Surrogate-model predictions for known or invented materials:

- Y3Cu7Ga4 [C2/m], neutral Y vacancy, Y-rich: ML-DFT (r2SCAN) formation energy 3.14 eV